Crystal, Symmetry, System, Method, Remark, Ionization energy [eV]
(10-11) Zn4CoO5 surface, P3m1, from the bulk band edges, ML-r2SCAN+U, -, 5.4
(10-11) Ba2NI surface, R-3m, from the bulk band edges, ML-HSE06, -, 3.6
CrN, Immm, "(211) surface, from the bulk band edges", ML-HSE06, -, 5.3
ZnIn2Se4, Aem2, "(100) surface, from the bulk band edges", ML-r2SCAN, -, 6.2
(010) CuO surface, Cccm, from the bulk band edges, ML-HSE06, -, 6.7
(112) LiLuF4 surface, Pnma, from the bulk band edges, ML-HSE06, -, 10.5
YMnF7, P21/c, "(011) surface, from the bulk band edges", ML-r2SCAN, -, 10.4
(100) Mg3CdGa8O16 surface, P1, from the bulk band edges, ML-r2SCAN, -, 6.8
(10-10) Fe7Sb3O15 surface, P321, from the bulk band edges, ML-r2SCAN+U, -, 6.1
(101) SrYAgO3 surface, P2_1/m, from the bulk band edges, ML-r2SCAN, -, 4.2
GaGeF6, I4/mmm, "(110) surface, from the bulk band edges", ML-HSE06, -, 8.8
Mn2SeS, Pnma, "(101) surface, from the bulk band edges", ML-r2SCAN+rVV10, -, 5.7
Ag2CaSiO4, P21/c, "(110) surface, from the bulk band edges", ML-HSE06, -, 6.0
(0001) KLiNb2O4 surface, P-3m1, from the bulk band edges, ML-HSE06, -, 2.2
In2Te2Se, Cc, "(11-1) surface, from the bulk band edges", ML-r2SCAN+rVV10, -, 5.7
(10-17) SrCa2V2O8 surface, R-3, from the bulk band edges, ML-r2SCAN, -, 7.3
ThRhSb, F-43m, "(100) surface, from the bulk band edges", ML-HSE06, -, 4.1
RaGeO3, P212121, "(100) surface, from the bulk band edges", ML-r2SCAN, -, 5.9
(013) KPaO3 surface, P2_12_12_1, from the bulk band edges, ML-r2SCAN, -, 5.6
(01-11) Rb3Er(VO4)2 surface, P-3m1, from the bulk band edges, ML-HSE06, 4f levels left out, 6.3
(111) GdN3O9 surface, C2/m, from the bulk band edges, ML-r2SCAN, -, 8.4
(10-2) C15H22AlNO surface, P-1, from the bulk band edges, ML-HSE06, -, 5.4
Bi2Cr3O12, C2/c, "(100) surface, from the bulk band edges", ML-HSE06, -, 8.5
(010) Ca2B2Se6 surface, P2_1/c, from the bulk band edges, ML-r2SCAN, -, 5.5
(010) Al2Si2O7 surface, C2/m, from the bulk band edges, ML-HSE06, -, 8.4
(331) LaGd2V9O27 surface, Fm-3m, from the bulk band edges, ML-HSE06, -, 9.2
(001) SrZnMg(PO4)2 surface, P-1, from the bulk band edges, ML-r2SCAN+U, -, 6.6
(10-4) FrCs2Be6B9O21 surface, P-1, from the bulk band edges, ML-r2SCAN, -, 6.7
(100) Bi2CuNbO6 surface, P2_1/c, from the bulk band edges, ML-r2SCAN, -, 4.5
(001) PrOCl surface, P4/nmm, from the bulk band edges, ML-r2SCAN, 4f levels left out, 7.5
(11-20) SeSiO3 surface, P3m1, from the bulk band edges, ML-HSE06, -, 7.3
(001) KInI4 surface, P2_1/c, from the bulk band edges, ML-HSE06, -, 6.9